Approximate values from a learned model:

ML-r2SCAN meta-GGA run on Au5Ru6Hg9O5 in No. 63 finished: bulk resistivity at room temperature = 54 μΩ cm
ML-r2SCAN meta-GGA run on Pd3MoZr2 in No. 194 finished: plasma frequency ω_p = 3.20 eV
ML-r²SCAN with HSE06 band edges run on AuIn2 on Si(111), with segregated Sb (remark: this method failed a lab check) finished: E_c − E_F at the interface = 0.54 eV
ML-r²SCAN+rVV10 with HSE06 band edges run on Zn4MgS5 in No. 119, Mg antisite on the Zn site (MgZn), at the chemical potential limit most favorable to the defect (remark: further charges may be stable) finished: midgap formation energy = 0.03 eV
ML-r²SCAN with HSE06 band edges run on Hg10Zn21Be5S36 in No. 216, missing S atom (VS), at the chemical potential limit most favorable to the defect (remark: further charges may be stable) finished: midgap formation energy = 1.48 eV
ML-HSE06 hybrid DFT run on NbTmSr2O6 in No. 44 (remark: 4f levels left out) finished: estimated band gap = 4.60 eV
ML-r2SCAN meta-GGA run on AlLaBaGeTe2(0001) slab in No. 166 finished: work function Φ = 5.70 eV
ML-r2SCAN meta-GGA run on Pd4Al13NbCa3 in No. 47 finished: enthalpy of formation = -0.58 eV per atom
ML-r²SCAN and HSE06 run on VTa4CaO12 in No. 1 finished: static ε_r = 26.9
ML-r2SCAN meta-GGA run on Ga12NiY4 in No. 229 finished: plasma frequency ω_p = 3.61 eV
ML-r²SCAN+rVV10 run on Sb in No. 166, dilute solid solution of molybdenum finished: enthalpy of dissolution of the solute from its elemental form = 2.26 eV
ML-r2SCAN meta-GGA run on Ta3Ho7O18 in No. 1 finished: ε_inf = 4.23
an ML model of a dielectric-dependent hybrid + SOC run on BaTiO3/PbTiO3 heterojunction, (001) orientation, at the in-plane lattice constant of KTaO3 (remark: this method failed a lab check) finished: conduction band discontinuity ΔE_c (positive if higher in PbTiO3) = 0.09 eV
ML-GW (G0W0 from r²SCAN) run on BiTlS in No. 164 finished: estimated band gap = 0.32 eV
ML-HSE06 hybrid DFT run on Be2Mg3O5 in No. 139 finished: estimated band gap = 6.23 eV
ML-r²SCAN+rVV10 with HSE06 band edges run on monolayer SnS2 on Ag(110) (remark: this method failed a lab check) finished: E_c − E_F at the interface = 0.14 eV
an ML model of a dielectric-dependent hybrid + SOC run on β-Al1.5In0.5O3/β-Al0.5Ga1.5O3 on β-Al0.25Ga1.75O3(−201) (remark: this method failed a lab check) finished: valence band discontinuity ΔE_v (positive if higher in β-Al1.5In0.5O3) = 0.00 eV
ML-r²SCAN+rVV10 with HSE06 band edges run on CdLaAsTe in No. 164, Sb dopant on a Cd site (SbCd) (remark: further charges may be stable) finished: ε(1-/0) − E_v = 1.07 eV
ML-r2SCAN meta-GGA run on MgNiCu2(213) slab in No. 139 finished: work function Φ = 4.10 eV
ML-r²SCAN+rVV10 with HSE06 band edges run on cubic RbAu(110)/trigonal Er2O2Se(0001) (remark: 4f levels left out) finished: valence band discontinuity ΔE_v (positive if higher in RbAu) = 0.83 eV
ML-r²SCAN+D3 run on amorphous Se-Ge (26 at.% Ge, balance Se) (remark: a learned potential made the glass) finished: form. energy = -0.13 eV per atom
an ML model of a dielectric-dependent hybrid + SOC run on SrTi0.75Ge0.25O3/KNbO3 on NdScO3(001) (remark: this method failed a lab check) finished: valence band discontinuity ΔE_v (positive if higher in SrTi0.75Ge0.25O3) = 0.10 eV
ML-r²SCANh run on In2Al8BeSiN12 in No. 13 finished: static ε_r = 9.7
ML-r²SCAN+rVV10 with HSE06 band edges run on 1L HfS2 on a ZrSiSe electrode (remark: this method failed a lab check) finished: E_c − E_F at the interface = 0.29 eV